compound, space group, system, method, change in total cell magnetization due to one vacancy [μ_B]
CaLaPd2In4, Amm2, neutral La vacancy, ML-r2SCAN, 0.00